Surrogate-model predictions

Q: What does ML-estimated HSE06 hybrid DFT give for a complex of a native oxygen interstitial and oxygen-site arsenic in m-HfO2?
A: The binding energy (As(O)⁵⁺ + O(i)⁰ ⇌ (As(O)-O(i))⁵⁺, positive = bound) is 3.38 eV.

Task: estimate the estimated HSE06 hybrid DFT result for a complex of iron at an interstitial site and germanium-site aluminum in rutile GeO2.
Answer: binding energy (Al(Ge)⁻ + Fe(i)²⁺ ⇌ (Al(Ge)-Fe(i))⁺, positive = bound) 1.18 eV

Q: What does ML-HSE06 hybrid DFT give for a complex of carbon-site chlorine and carbon-site arsenic in 3C-SiC in F-43m, #216?
A: The binding energy (As(C)⁺ + Cl(C)²⁺ ⇌ (As(C)-Cl(C))³⁺, positive = bound) is -0.84 eV.

Task: estimate the ML-predicted HSE06 hybrid DFT result for Hf on In's site next to Lu on In's site in InGaZnO4 in P2/m (an ordered alloy).
Answer: binding energy (Hf(In)⁺ + Lu(In)⁰ ⇌ (Hf(In)-Lu(In))⁺, positive = bound) 0.15 eV

Q: What does ML-HSE06 hybrid DFT give for a complex of a zirconium-on-oxygen antisite and hafnium-site lutetium in ZrHfO4 in Pc, #7 (ordered alloy phase)?
A: The binding energy (Fermi level at the host's own trapped hole's level, positive = bound) is 1.01 eV.

Task: estimate the ML-predicted HSE06 hybrid DFT result for a complex of chlorine at an interstitial site and aluminum-site niobium in α-Al2O3.
Answer: binding energy (Nb(Al)²⁻ + Cl(i)⁻ ⇌ (Nb(Al)-Cl(i))³⁻, positive = bound) 0.54 eV

Task: estimate the ML-estimated HSE06 hybrid DFT result for a complex of silicon-site selenium and germanium-site sulfur in zinc-blende SiGe (ordered alloy phase).
Answer: binding energy (S(Ge)⁰ + Se(Si)⁰ ⇌ (S(Ge)-Se(Si))⁰, positive = bound) 1.66 eV

Q: What does ML-HSE06 hybrid DFT give for a complex of lithium at an interstitial site and gallium-site germanium in hexagonal GaN?
A: The binding energy (Ge(Ga)⁺ + Li(i)⁺ ⇌ (Ge(Ga)-Li(i))²⁺, positive = bound) is -0.48 eV.

Task: estimate the ML-HSE06 hybrid DFT result for a complex of nitrogen at an interstitial site and oxygen-site nitrogen in monoclinic ZrO2.
Answer: binding energy (N(O)⁻ + N(i)²⁻ ⇌ (N(O)-N(i))³⁻, positive = bound) -0.41 eV

Q: What does ML-estimated HSE06 hybrid DFT give for a complex of magnesium-site niobium and magnesium-site boron in rock-salt MgO?
A: The binding energy (B(Mg)⁰ + Nb(Mg)⁰ ⇌ (B(Mg)-Nb(Mg))⁰, positive = bound) is 1.44 eV.

Task: estimate the ML-HSE06 hybrid DFT result for a complex of carbon at an interstitial site and aluminum-site magnesium in wurtzite AlN.
Answer: binding energy (neutral defects, positive = bound) 2.77 eV

Task: estimate the surrogate HSE06 hybrid DFT result for a complex of oxygen-site selenium and oxygen-site bromine in α-quartz SiO2 in P3221, #154.
Answer: binding energy (E_F at midgap, positive = bound) 0.34 eV

Q: What does ML-predicted HSE06 hybrid DFT give for a complex of indium-site niobium and indium-site niobium in cubic In2O3?
A: The binding energy (E_F at midgap, positive = bound) is -1.1 eV.

Q: What does surrogate HSE06 hybrid DFT give for a complex of oxygen-site tellurium and zinc-site sodium in wurtzite ZnO?
A: The binding energy (E_F at midgap, positive = bound) is 0.16 eV.

Q: What does ML-predicted HSE06 hybrid DFT give for a complex of a substitutional gallium atom and a substitutional aluminum atom in diamond cubic Si in Fd-3m, #227?
A: The binding energy (Al(Si)⁻ + Ga(Si)⁻ + h⁺ ⇌ (Al(Si)-Ga(Si))⁻, positive = bound) is 0.19 eV.

Q: What does ML-estimated HSE06 hybrid DFT give for a complex of a substitutional tellurium atom and a substitutional sulfur atom in alpha-Ge?
A: The binding energy (E_F at the CBM, positive = bound) is 1.67 eV.

Q: What does ML-HSE06 hybrid DFT give for a complex of cobalt at an interstitial site and gallium-site titanium in 3C-GaP?
A: The binding energy (Ti(Ga)⁻ + Co(i)⁰ ⇌ (Ti(Ga)-Co(i))⁻, positive = bound) is 0.54 eV.